Surrogate-model predictions

Compound; Symmetry; System; Functional; Remark; Result
zincblende CdTe; -; pair made of the N interstitial and a P substitutional on Te (N(i)–P(Te)); ML-DFT-HSE06; shallow levels aren't counted; transition level above valence band (+1/0) 0.39 eV
hexagonal La2O3; P-3m1; Hf on La's site next to Mg on La's site; ML-estimated DFT-HSE06; -; binding energy (positive if they attract) (between neutral defects) 4.51 eV
zincblende SeZn; F-43m; diffusion of interstitial Sn, net charge +4; estimated DFT-r2SCAN; -; migration barrier 1.7 eV
cubic Sc2O3; Ia-3; B on Sc's site next to P on O's site; ML-predicted DFT-HSE06; -; binding energy (positive if they attract) (between neutral defects) 1.85 eV
AlAs; F-43m; Ta migration by the interstitial mechanism, zinc-blende, charge +2; ML-DFT-HSE06; -; migration barrier 2.02 eV
baddeleyite-type HfO2; -; pair made of the Ni interstitial and the F interstitial (Ni(i)–F(i)); ML-estimated DFT-HSE06; -; binding energy (positive if they attract) (between neutral defects) 2.64 eV
rutile O2Sn; P42/mnm; diffusion of interstitial Fe, doubly positive; surrogate DFT-r2SCAN; -; migration barrier 0.64 eV
diamond cubic Si; Fd-3m; pair made of the Li interstitial and S on a lattice site (Li(i)–S(Si)); ML-predicted DFT-HSE06; shallow levels aren't counted; transition level below conduction band (+1/0) 0.09 eV
fluorite-type CaF2; Fm-3m; diffusion of interstitial Cr, singly positive; ML-estimated DFT-r2SCAN; -; migration barrier 1.49 eV
3C-GaP; -; pair made of a Cl substitutional on P and a Cd substitutional on Ga (Cl(P)–Cd(Ga)); estimated DFT-HSE06; -; binding energy (positive if they attract) (between neutral defects) 2.46 eV
wurtzite AlN; P63mc; pair made of the Li interstitial and a Hf substitutional on Al (Li(i)–Hf(Al)); ML-DFT-HSE06; shallow levels aren't counted; transition level above valence band (+1/0) 4.54 eV
alpha-SnO; P4/nmm; Mg on Sn's site next to Ti on Sn's site; ML-estimated DFT-HSE06; shallow levels aren't counted; transition level above valence band (0/-2) 0.49 eV
4H-CSi; -; pair made of the Cl interstitial and a vanadium substitutional on Si; surrogate DFT-HSE06; shallow levels aren't counted; transition level above valence band (0/-2) 2.86 eV
wurtzite OZn; -; pair made of an Y substitutional on Zn and a C substitutional on O (Y(Zn)–C(O)); surrogate DFT-HSE06; shallow levels aren't counted; transition level above valence band (+3/+2) 0.3 eV
alpha-Al2O3; R-3c; pair made of the Na interstitial and an Al monovacancy (Na(i)–V(Al)); surrogate DFT-HSE06; shallow levels aren't counted; transition level below conduction band (+1/0) 7.16 eV
monoclinic GaInO4Zn; P2/m; pair made of a Sc substitutional on Ga and a Mg substitutional on Zn (Sc(Ga)–Mg(Zn)), ordered alloy; estimated DFT-HSE06; -; binding energy (positive if they attract) (Mg_Zn(0) + Sc_Ga(0) → Mg_Zn–Sc_Ga(0)) 0.02 eV